Machine-learning estimates for possibly hypothetical materials.

ML-HSE06+SOC run on CdS/ZnS₀.₅Se₀.₁₂₅Te₀.₃₇₅ (substrate: ZnSe₀.₇₅Te₀.₂₅(110)) (remark: this method failed a lab check) finished: Ec(ZnS₀.₅Se₀.₁₂₅Te₀.₃₇₅) - Ec(CdS) = 0.77 eV
ML-HSE06+SOC run on GaAs0.8125Sb0.1875/AlAs on In0.75Al0.25P(001) (remark: this method failed a lab check) finished: Ec(AlAs) - Ec(GaAs₀.₈₁₂₅Sb₀.₁₈₇₅) = 0.24 eV
ML-HSE06+SOC run on In0.125Al0.875As/AlAs on GaSb(110) (remark: this method failed a lab check) finished: Ec(AlAs) - Ec(In₀.₁₂₅Al₀.₈₇₅As) = 0.00 eV
ML-HSE06+SOC run on In₀.₂₅Al₀.₇₅As/In₀.₁₂₅Ga₀.₈₇₅As (substrate: GaP(001)) (remark: this method failed a lab check) finished: Ec(In₀.₁₂₅Ga₀.₈₇₅As) - Ec(In₀.₂₅Al₀.₇₅As) = 0.22 eV
ML-HSE06+SOC run on In₀.₂₅Ga₀.₇₅As₀.₆₂₅Sb₀.₃₇₅/In₀.₉₃₇₅Ga₀.₀₆₂₅P (substrate: AlAs₀.₉₃₇₅P₀.₀₆₂₅(001)) (remark: this method failed a lab check) finished: Ec(In₀.₉₃₇₅Ga₀.₀₆₂₅P) - Ec(In₀.₂₅Ga₀.₇₅As₀.₆₂₅Sb₀.₃₇₅) = -0.09 eV
ML-HSE06+SOC run on In₀.₂₅Ga₀.₇₅As/Ge (substrate: Si₀.₇₅Ge₀.₂₅(001)) (remark: this method failed a lab check) finished: Ec(Ge) - Ec(In₀.₂₅Ga₀.₇₅As) = 0.23 eV
ML-HSE06+SOC run on Zn₀.₈₁₂₅Mg₀.₁₈₇₅S₀.₁₂₅Se₀.₈₇₅/In₀.₁₂₅Ga₀.₈₇₅As (substrate: InP(001)) (remark: this method failed a lab check) finished: Ec(In₀.₁₂₅Ga₀.₈₇₅As) - Ec(Zn₀.₈₁₂₅Mg₀.₁₈₇₅S₀.₁₂₅Se₀.₈₇₅) = -0.51 eV
ML-HSE06+SOC run on In₀.₆₈₇₅Ga₀.₃₁₂₅As₀.₈₁₂₅P₀.₁₈₇₅/Al₀.₃₁₂₅Ga₀.₆₈₇₅As (substrate: GaAs(001)) (remark: this method failed a lab check) finished: Ec(Al₀.₃₁₂₅Ga₀.₆₈₇₅As) - Ec(In₀.₆₈₇₅Ga₀.₃₁₂₅As₀.₈₁₂₅P₀.₁₈₇₅) = 0.67 eV
ML-HSE06+SOC run on AlAs₀.₆₈₇₅P₀.₃₁₂₅/Hg₀.₅Zn₀.₅S (substrate: In₀.₅₆₂₅Al₀.₄₃₇₅P(001)) (remark: this method failed a lab check) finished: Ec(Hg₀.₅Zn₀.₅S) - Ec(AlAs₀.₆₈₇₅P₀.₃₁₂₅) = -0.80 eV
ML-HSE06+SOC run on Al₀.₅Ga₀.₅As/Ge₀.₉₆₈₇₅Sn₀.₀₃₁₂₅ (substrate: In₀.₃₁₂₅Ga₀.₆₈₇₅As(001)) (remark: this method failed a lab check) finished: Ec(Ge₀.₉₆₈₇₅Sn₀.₀₃₁₂₅) - Ec(Al₀.₅Ga₀.₅As) = -0.49 eV
ML-HSE06+SOC run on GaAs₀.₄₃₇₅Sb₀.₅₆₂₅/GaAs (substrate: InP(001)) (remark: this method failed a lab check) finished: Ec(GaAs) - Ec(GaAs₀.₄₃₇₅Sb₀.₅₆₂₅) = -0.27 eV
ML-HSE06+SOC run on In0.1875Al0.8125As/In0.0625Al0.625Ga0.3125As0.4375Sb0.5625 on Zn0.125Cd0.875Se(001) (remark: this method failed a lab check) finished: Ec(In₀.₀₆₂₅Al₀.₆₂₅Ga₀.₃₁₂₅As₀.₄₃₇₅Sb₀.₅₆₂₅) - Ec(In₀.₁₈₇₅Al₀.₈₁₂₅As) = 0.30 eV
ML-HSE06+SOC run on In₀.₁₈₇₅Al₀.₈₁₂₅As₀.₈₁₂₅P₀.₁₈₇₅/AlSb (substrate: InP(001)) (remark: this method failed a lab check) finished: Ec(AlSb) - Ec(In₀.₁₈₇₅Al₀.₈₁₂₅As₀.₈₁₂₅P₀.₁₈₇₅) = 0.23 eV
ML-HSE06+SOC run on Al₀.₁₈₇₅Ga₀.₈₁₂₅Sb/GaAs (substrate: GaSb(110)) (remark: this method failed a lab check) finished: Ec(GaAs) - Ec(Al₀.₁₈₇₅Ga₀.₈₁₂₅Sb) = -1.09 eV
ML-HSE06+SOC run on GaP0.1875Sb0.8125/Al0.875Ga0.125P0.0625Sb0.9375 on In0.6875Al0.3125As(001) (remark: this method failed a lab check) finished: Ec(Al₀.₈₇₅Ga₀.₁₂₅P₀.₀₆₂₅Sb₀.₉₃₇₅) - Ec(GaP₀.₁₈₇₅Sb₀.₈₁₂₅) = 0.22 eV
ML-HSE06+SOC run on Al₀.₂₅Ga₀.₇₅As₀.₉₃₇₅P₀.₀₆₂₅/InP (substrate: Al₀.₀₆₂₅Ga₀.₉₃₇₅As(001)) (remark: this method failed a lab check) finished: Ec(InP) - Ec(Al₀.₂₅Ga₀.₇₅As₀.₉₃₇₅P₀.₀₆₂₅) = -0.38 eV